Learned estimates of DFT results.

At the ML-DFT-r2SCAN level, the (010) orthorhombic PS4Th5 surface (space group Immm) shows an E_vac − E_F of 2.3 eV.
According to ML-r2SCAN+rVV10, orthorhombic PtS2Sr (space group Cmcm) has an isotropic average of the lattice thermal conductivity tensor at 300 K without isotopic disorder (phonon Boltzmann equation, r2SCAN meta-GGA) of 3.1 W/m-K.
According to ML-DFT-HSE06, Ca5V2O10 (space group P21/c) (remark: without LO-TO splitting) has an ω_max(Γ) of 935 cm^-1.
At the ML-r2SCAN+rVV10 level, 75.8MgO-24.2In2O3 glass (mol%) (remark: a learned potential made the glass) shows a formation energy of -2.3 eV atom⁻¹.
At the ML-r2SCAN+rVV10 with HSE06 band edges level, C replacing Sb in cubic indium(III) antimonide (space group F-43m) (remark: further charges may be stable) shows a (0/−) defect level above the top of the valence band of 0.0 eV.
At the ML-DFT-r2SCAN level, the (0001) rhombohedral Hf3N4Nb surface (space group R-3m) shows an adsorption energy E_ads of F at the r2SCAN level of -2.8 eV.
At the ML model of a dielectric-dependent hybrid with spin–orbit coupling level, β-Al1.25In0.25Ga0.5O3/β-Al0.75In0.5Ga0.75O3 on β-Al1.25In0.25Ga0.5O3(010) (remark: this method failed a lab check) shows a CBO (β-Al0.75In0.5Ga0.75O3 relative to β-Al1.25In0.25Ga0.5O3) of -0.8 eV.
At the ML-DFT-r2SCAN level, monoclinic In3O7W (space group C2/c) shows a bulk elastic modulus of 175 GPa.
At the ML-r2SCAN with HSE06 band edges level, N replacing O in monoclinic O9TeW2Zn (space group P21) (remark: further charges may be stable) shows a (+/0) defect level above the top of the valence band of 1.3 eV.
At the ML-DFT-r2SCAN level, the La_Mn–Mn_La double antisite in hexagonal LaMn5 (space group P6/mmm) (charge: 0) shows an antisite pair formation energy (nearby sites) of 1.9 eV.
At the ML-r2SCAN+rVV10 level, Ca2Si(001) (Pnma) grown on Sb2Se3(100) (Pnma) (remark: this method failed a lab check) shows an interface separation energy of 1.4 J/m².
According to ML-DFT-r2SCAN, the Pd_Al–Al_Pd double antisite in orthorhombic AlPd3 (space group Cmcm) (charge: 0) has an antisite pair formation energy (nearby sites) of 1.8 eV.
At the ML-DFT-HSE06 level, the (100) monoclinic S4Tl2Zn3 surface (space group C2/c) (from the bulk band edges) shows an E_vac − E_VBM of 4.9 eV.
According to ML-DFT-r2SCAN, tetragonal NiPd9Ta2 (space group P4/mmm) has a modulus of elasticity in shear of 90 GPa.
At the ML-DFT-r2SCAN level, Ga0.91Al0.09O0.797N0.468 glass (remark: a learned potential made the glass) shows a formation energy of -1.7 eV atom⁻¹.
At the ML-r2SCAN+rVV10 with HSE06 band edges level, Fe replacing Al in monoclinic AgAlCdTe3 (space group Cm) (remark: further charges may be stable) shows a (0/−) defect level above the top of the valence band of 0.4 eV.
According to ML-DFT-r2SCAN, the (111) surface of CdS (space group Fm-3m) has a γ_surf of 0.6 J/m².
At the ML-DFT-r2SCAN level, tetragonal BeMg2N2 (space group I4/mmm) shows a predicted band gap of 1.8 eV.
According to ML-DFT-r2SCAN, orthorhombic C2H7N7O3 (space group Fdd2) has an isotropic average of the lattice thermal conductivity tensor at 300 K without isotopic disorder (phonon Boltzmann equation, r2SCAN meta-GGA) of 1.6 W/m-K.
At the ML-DFT-r2SCAN level, tetragonal CoIr (space group P4/mmm) shows an average linear thermal expansivity at T = 300 K of 10 10⁻⁶/K.
At the ML-r2SCAN with HSE06's shift level, 76.5SnO2-9.3In2O3-14.2WO3 glass (mol%) (remark: a learned potential made the glass; this method failed a lab check) shows a predicted Tauc gap of 3.0 eV.
According to ML-r2SCAN+rVV10 with HSE06 band edges, Pt(001) bonded to MgSiN2(100) has an E_c − E_F at the interface of 3.7 eV.
At the ML model of a learned potential level, Ge16Te14S70 glass shows a ρ_mass of 2.9 g/cm^3.
According to ML-r2SCAN+rVV10, Ca(001) bonded to GaN(10−10) (remark: this method failed a lab check) has a work of interfacial separation per unit area of 1.9 J/m².
At the ML-DFT-r2SCAN level, the AlP(110)/NbN interface shows an interfacial energy of 0.5 J/m².
According to ML-r2SCAN+rVV10, the Bi_S–S_Bi double antisite in rhombohedral Bi2S2Se (space group R-3m) (charge: 0) has an antisite pair formation energy (nearby sites) of 3.0 eV.
According to ML-DFT-r2SCAN, the (010) surface of Er2Si (space group Pnma) has an E_vac − E_F of 3.5 eV.
According to ML-DFT-HSE06, the (10-1) monoclinic Ba5CaO6 surface (space group C2/m) (from the bulk band edges) has an E_vac − E_VBM of 3.9 eV.
At the ML-r2SCAN+rVV10 level, 81.8La2O3-10.9MgO-7.3HfO2 glass (mol%) (remark: a learned potential made the glass) shows a formation energy of -3.6 eV atom⁻¹.
At the ML-r2SCAN+rVV10 with HSE06 band edges level, Pbcn W2C(010) on P-3m1 Ho2O2Se(0001) (remark: this method failed a lab check; 4f levels left out) shows an E_c − E_F at the interface of 1.1 eV.
According to ML-r2SCAN+rVV10 with HSE06 band edges, Zn replacing Cu in tetragonal copper tungsten selenide (space group I-42m) (defect formation energy minimized over growth conditions) (remark: further charges may be stable) has a formation energy for E_F in the middle of the band gap of 1.2 eV.
At the ML-r2SCAN+rVV10 level, 2L-ZnBr2O4 (remark: this method failed a lab check) shows a separation work of 0.46 J/m².